Neural-network predictions

amorphous Si27Sb8Sn7Te58 by ML-r2SCAN+rVV10 (remark: a learned potential made the glass) -> mass per unit volume 4.8 g/cm3
NaYTeSe [P1] by ML-r2SCAN+rVV10 -> isotope-pure κ_ph at T = 300 K, averaged over directions (BTE, r2SCAN) 2.3 W/mK
Ag₂PtO₃ [Cmc2₁] by ML-DFT-HSE06 -> optical permittivity ε_opt 6.7
ThRuSi₃ [I4mm] by ML-DFT-r2SCAN -> resistivity ρ at 300 K 27 μΩ·cm